{"formula": "MoGaSb", "sg": "No. 43", "xc": "ML-r2SCAN meta-GGA", "bare plasma frequency ωpl [eV]": 1.82}